According to ML-r²SCAN+D4, the (111) surface of P4O3W6 in P21/m has an E_surf of 1.68 J m⁻².

At the ML-r²SCAN+rVV10 with HSE06 band edges level, Tl(0001) on Ca-ended CaTiO3(010) (orthorhombic perovskite structure) shows a ΦBn of 1.15 eV.

According to ML-HSE06 + SOC, the junction between In0.5625Al0.4375As0.1875P0.8125 and GaSb (substrate: GaAs(001)) (remark: this method failed a lab check) has a conduction band offset (GaSb relative to In0.5625Al0.4375As0.1875P0.8125) of -0.06 eV.

At the ML-HSE06 level, Rb8Y3Pu6Te9O54 in R-3m shows an estimated Eg of 2.50 eV.

At the ML-HSE06 level, Cs4TaNbCl12 in I41/a shows a high-frequency relative permittivity of 3.01.

At the ML-r²SCAN+rVV10 level, two-layer GeH (remark: this method failed a lab check) shows a separation energy per unit area of 0.219 J m⁻².

At the ML model of a dielectric-dependent hybrid + SOC level, the junction between β-Ga2O3 and β-Al1.25In0.5Ga0.25O3 (substrate: β-Ga2O3(010)) (remark: this method failed a lab check) shows a valence band offset (β-Ga2O3 relative to β-Al1.25In0.5Ga0.25O3) of 0.14 eV.

At the ML-r2SCAN level, samarium magnesium hydride (SmMg2H7) in P41212 shows an ε(0) of 17.8.